| crystal | space group | functional | magnetic moment per atom [μB/atom] |
|---|---|---|---|
| Al₂SeS | P321 | ML-optB86b-vdW | 0.000 |